Surrogate-model predictions

{"formula": "tetragonal ZrO2", "case": "interstitial Mg atom carrying total charge +2", "xc": "ML-predicted r2SCAN", "hopping barrier for long-range diffusion [eV]": 2.06}
{"formula": "SiC", "sg": "F-43m", "case": "vacancy-mediated As diffusion, 3C, on C's site, paired with a vacancy of C, charge -1", "xc": "ML-estimated HSE06", "migration barrier [eV]": 4.5}
{"formula": "La2O3", "sg": "P-3m1", "case": "Re interstitial [+1], hexagonal", "xc": "estimated HSE06", "activation energy for migration [eV]": 1.61}